* GaSb/In0.9375Al0.0625As0.8125Sb0.1875 on InAs(001): ML-HSE06+SOC (remark: this method failed a lab check) valence band discontinuity ΔEv (positive if higher in the first layer) 0.41 eV